To the reader: each result here is what a machine-learned model estimates the named functional would give, not a calculation or measurement. Some random noise has been added.

The association energy (energy released on pairing, with all species neutral) obtained with estimated HSE06 for the nearest-neighbour pair of a single C interstitial and W at an interstitial site in germanium is 2.1 eV.
The short answer is that the estimated r2SCAN bulk-to-interface segregation energy for the W_i defect at an interface site in the Rh/Ge(110) stack (remark: an idealized interface) is -3.8 eV.
The value we adopt for the estimated r2SCAN interface segregation energy (lowest-energy interface site minus semiconductor bulk site) of the Ge_Si substitutional defect sitting between the ErSb (rock salt) film and the Si(110) surface (remark: an idealized interface) is 0.1 eV.
The entry for an extra Cl atom between lattice sites as a nearest neighbour of La on the W sublattice in bulk 2H-WS2 records the estimated HSE06 complex binding energy (sum of the two neutral formation energies minus that of the neutral pair) as 1.06 eV.
The predicted interstitial binding energy (relative to the existing neutral cluster and a distant neutral interstitial, positive if bound) for the S3V complex in germanium with interstitial Ni attached, using estimated HSE06, is 1.62 eV.
In this work, the relaxed work of separation (cost per unit area of detaching the film, with the impurity on the more favourable face) for Sn(100) in contact with rock salt-type HfN(001) across an interface containing 2.7 atoms of Si per square nanometre (remark: not checked against measurements) at the estimated r2SCAN level is 0.72 J/m2.
As for one Cl atom in an interstitial position adjacent to Li occupying one Sr site in SrTiO3, the binding energy (separated minus paired, all defects neutral) with estimated HSE06 comes out at about 2.65 eV.
Modelling C at a site normally held by Si immediately neighbouring Cr at a site normally held by Si in silicon with estimated HSE06, one finds that the neutral-state binding energy is 1.2 eV.
Q: What is the estimated r2SCAN+rVV10 interfacial work of separation for the Ni(111)/zircon-type ZrSiO4(101) interface after the addition of H at 0.64 monolayer coverage (remark: this method failed a lab check: a work of adhesion's change between two substrates)? A: 1.1 J/m².
Result for a single C atom replacing Si at the interface of Si(110) with an overlayer of NiB (relaxed from COD 9008947) (remark: an idealized interface), estimated r2SCAN level, interfacial dopant segregation energy: -0.8 eV.
This section concerns silicon containing the Pt-on-Si substitution and the Ca_Si substitutional defect as nearest neighbours, whose association energy (energy released on pairing, with all species neutral) in estimated HSE06 is about 1.6 eV.
The estimated HSE06 prediction for the binding energy (drop in energy from two distant neutral defects to one neutral pair) of the nearest-neighbour pair of an extra C atom between lattice sites and substitutional Ca on the Si site in SiGe is 1.85 eV.
Method: estimated HSE06; property: binding energy (energy released when two neutral defects form a neutral pair); structure: β-Ga2O3 with Y on the Ga sublattice sitting right next to Ni occupying one Ga site; value: 0.6 eV.
The entry for Mo-ended rhombohedral MoB2-type MoB2(0001) coated with Be(0001), with Si impurities at 4.8e14 cm⁻² at the boundary (remark: not checked against measurements) records the estimated r2SCAN relaxed separation work (lower of the values for leaving the impurity on the film or on the substrate) as 1.74 J/m2.
For reference, the estimated r2SCAN relaxed adhesion energy (work per area to split the interface, minimized over which surface keeps the impurity) for the Ag(001)/B-type pentoxide-type Nb2O5(111) stack with Si at a coverage of 1/3 ML between the layers (remark: not checked against measurements) is 0.8 J/m².
The estimated r2SCAN value of the bulk-to-interface transfer energy (dopant energy at the best interface site minus that in the semiconductor) for a single Ge atom replacing Si at the buried interface of YGe (CrB type)-covered Si(001) (remark: an idealized interface) is -0.9 eV.
Result for the 1NN complex of a single C interstitial with one Pd atom in an interstitial position in Si, estimated HSE06 level, complex binding energy (sum of the two neutral formation energies minus that of the neutral pair): about 1.0 eV.
